Please note that all values here are machine-learned estimates of the indicated method's results, not actual calculations or measurements. Some random noise has been added.

The ML-r2SCAN+rVV10 functional places the work of separation (relaxed separated slabs minus the joined interface, per unit area, with the impurity on its preferred side) for Bi(0001) in contact with Ti-terminated aluminium diboride-type TiB2(0001) across an interface containing N at an areal density of 3.2 nm^-2 (remark: this method has passed no lab check, and failed one on pairs that react) at about 1.5 J/m².
For CuZn(110)/rock salt-type ZrN(001) with a sheet density of 7.4e14 B atoms per cm² between film and substrate (remark: not checked against measurements), the separation energy per unit area (after relaxation, impurity kept on the side that minimizes the energy) expected from ML-r2SCAN is about 2.6 J/m².
In ML-r2SCAN, the interfacial work of separation (both surfaces relaxed, impurity retained by the one that binds it more strongly) associated with a layer of In(101) on a substrate of Co2Si-type Ni2Si(210) with 8.9e14 atoms/cm² of O sandwiched between them (remark: not checked against measurements) is 1.3 J/m².
The predicted relaxed work of separation (impurity left on the energetically preferred surface) for CoAl(110)/B-terminated aluminium diboride-type ScB2(0001) with 5.9 atoms/nm² of N between film and substrate (remark: this method has passed no lab check, and failed one on pairs that react), using ML-r2SCAN+rVV10, is 2.08 J/m².
Question: For the Fe(110)/bixbyite-type Sc2O3(110) junction incorporating 0.58 ML of H (remark: this method failed a lab check: a work of adhesion's change between two substrates), what is the relaxed work of separation in ML-r2SCAN+rVV10? Answer: 1.1 J/m².
Next is TaN(001) (rock salt type) coated with Ni(001), with Cr impurities at 1.2e15 cm⁻² at the boundary (remark: not checked against measurements), where ML-r2SCAN puts the relaxed separation work (lower of the values for leaving the impurity on the film or on the substrate) at 3.70 J/m².
The separation energy per unit area (after relaxation, impurity kept on the side that minimizes the energy) for an interface holding a sheet density of 2.3e14 Cr atoms per cm² between Ce(111) and delafossite-type PtCoO2(11-20) (remark: this method has passed no lab check, and failed one on pairs that react), according to ML-r2SCAN+rVV10, is 5.80 J/m².
